| Crystal | Symmetry | Functional | Formation energy per atom [eV atom⁻¹] |
|---|---|---|---|
| NiCoY₂Ge₄ | Amm2, No. 38 | ML-r²SCAN | -0.67 |
| NpIn₂Cl₆ | P4₂/mnm, No. 136 | ML-r2SCAN+rVV10 | -1.64 |
| V3Cr3Ge2 | R3m | ML-r²SCAN | -0.20 |
| LiV4TlC42S8 | P1 | ML-r²SCAN | -0.24 |
| InAgRbSb₂ | I-4m2, No. 119 | ML-r²SCAN | -0.30 |
| Nb₂TaCs₃O₆F₆ | Pc, No. 7 | ML-r²SCAN | -3.18 |
| BaCaCuSb2 | Cmc21 | ML-r2SCAN+rVV10 | -0.90 |
| TmBa₂₆O₂₆N | Imm2, No. 44 | ML-r²SCAN | -2.71 |
| Y3Rh2P | P-3m1 | ML-r2SCAN+rVV10 | -1.06 |
| Nb₂TaRbO₈ | C2/c, No. 15 | ML-r2SCAN+rVV10 | -2.97 |
| AmLi₃O₄ | I4/mmm, No. 139 | ML-r2SCAN+rVV10 | -2.45 |
| BaO₁₀ | P4/mcc, No. 124 | ML-r2SCAN+rVV10 | -0.55 |
| Sr₃Si₂Ag₄P₆ | I4/mmm, No. 139 | ML-r²SCAN | -0.61 |
| VHfO₄ | C2/m, No. 12 | ML-r2SCANh | -3.21 |
| WTa₂O₇ | C2/m, No. 12 | ML-r2SCAN+rVV10 | -2.76 |
| In₄ZnCdSe₄S₄ | F-43m, No. 216 | ML-r²SCAN | -0.78 |